formula, symmetry, case, theory, remark, result
Hg0.1875Cd0.8125S0.4375Se0.1875Te0.375/GaSb heterojunction grown on ZnTe(001), -, -, ML-HSE06 with spin–orbit coupling, this method failed a lab check, conduction band offset (second layer relative to the first layer) 0.68 eV
LiY8Cu3P4O8, "P-3m1, #164", T = 300 K, ML-r2SCAN, -, lattice thermal conductivity without isotope scattering 4.1 W m-1 K-1
Cd2GeSiAs4, I-4, As vacancy, ML-r2SCAN+rVV10 with HSE06 band edges, further charges may be stable, (0/-1) defect level above the top of the valence band 0.45 eV
ordered In0.125Ga0.875NbO4, "Cm, #8", "(010) slab, from the bulk band edges", ML-HSE06, -, E_vac − E_VBM 8.56 eV
In (101)–1L-GeSe interface, -, -, ML-r2SCAN+rVV10, -, unrelaxed work of separation W_sep 0.54 J/m²
orthorhombic CuTe (001)/rhombohedral Th3N4 (01-15), -, -, ML-r2SCAN+rVV10 with HSE06 band edges, this method failed a lab check, Ec − EF at the interface 2.17 eV
c-BN (110) with a Sb overlayer, -, -, ML-r2SCAN with HSE06 band edges, this method failed a lab check, Ec − EF at the interface 2.37 eV
Ba2LuSbO6, "R-3m, #166", -, ML-PBE0, -, εs 22.4
Ho3CuGeS7, P63, -, ML-r2SCAN, -, εs 15.2
double-layer TaCo2Te2, -, -, ML-r2SCAN+rVV10, this method failed a lab check, reversible work of separation per unit interface area 0.378 J/m²
glassy Si-Ge-B-O (cation ratio Si:Ge:B = 45:36:19), -, -, ML-r2SCAN, a learned potential made the glass, εs 4.34
Fr2RbIrF6, "Fm-3m, #225", F vacancy, ML-DD-RSH-CAM, further charges may be stable, (+1/0) defect level above the top of the valence band 3.50 eV